Surrogate-model predictions

Formula & Method & Separation work [J/m2] \\
\hline
I4/mmm Mn$_{2}$Au (001) covered by Pm-3m PdCu$_{3}$ (110) & estimated r2SCAN+rVV10 & 3.1 \\